Q: What does ML-DFT (r2SCAN) give for Ca₆Mg₇H₂₆ [#71] (at T = 300 K)?
A: The kL (no isotope scattering) is 4.8 W/m-K.

Task: estimate the ML-DFT (r2SCAN) result for Sr₂Mg₉SO₁₅ [#2] (at T = 300 K).
Answer: kL (no isotope scattering) 3.6 W/m-K

Q: What does ML-r²SCAN+rVV10 give for Cu₂SiS₃ [#36]?
A: The isotopically pure average lattice thermal conductivity at 300 K (r2SCAN, BTE) is 6.3 W/m-K.

Task: estimate the ML-DFT (r2SCAN) result for CdSeO₄ (cadmium selenate) [#63] (at T = 300 K).
Answer: kL (no isotope scattering) 2.44 W/m-K

Q: What does ML-DFT (r2SCAN) give for PdTeO₃ [#61] (at T = 300 K)?
A: The kL (no isotope scattering) is 4.7 W/m-K.

Task: estimate the ML-r²SCAN+rVV10 result for Ga3SbS3 [R3m] (temperature: 300).
Answer: isotopically pure average lattice thermal conductivity at 300 K (r2SCAN, BTE) 7.4 W/m-K

Task: estimate the ML-r²SCAN+rVV10 result for MgCdSn2As4 [I-4].
Answer: isotopically pure average lattice thermal conductivity at 300 K (r2SCAN, BTE) 8.3 W/m-K

Q: What does ML-DFT (r2SCAN) give for ScAsSe [Pnma] (temperature: 300)?
A: The isotopically pure average lattice thermal conductivity at 300 K (r2SCAN, BTE) is 5.7 W/m-K.

Q: What does ML-r²SCAN+U give for MgAlV(PO₄)₂F₂ [#2] (at T = 300 K)?
A: The kL (no isotope scattering) is 8.5 W/m-K.

Q: What does ML-DFT (r2SCAN) give for Ca₄OTe₃ [#31] (at T = 300 K)?
A: The kL (no isotope scattering) is 1.45 W/m-K.

Task: estimate the ML-DFT (r2SCAN) result for InAlS₃ [#169] (at T = 300 K).
Answer: kL (no isotope scattering) 3.20 W/m-K

Q: What does ML-DFT (r2SCAN) give for CaYAlTiO6 [Pc] (at 300 K)?
A: The kL (no isotope scattering) is 5.5 W/m-K.

Task: estimate the ML-DFT (r2SCAN) result for Mg4MnGeAsS7 [P-1] (temperature: 300).
Answer: isotopically pure average lattice thermal conductivity at 300 K (r2SCAN, BTE) 2.71 W/m-K

Q: What does ML-DFT (r2SCAN) give for RbSr₂BiO₅ [#71] (at T = 300 K)?
A: The kL (no isotope scattering) is 2.34 W/m-K.

Task: estimate the ML-DFT (r2SCAN) result for Ca₂Zr₅N₈ [#12] (at T = 300 K).
Answer: kL (no isotope scattering) 6.3 W/m-K

Task: estimate the ML-DFT (r2SCAN) result for AlBO₃ (aluminum orthoborate) [#15].
Answer: isotopically pure average lattice thermal conductivity at 300 K (r2SCAN, BTE) 33 W/m-K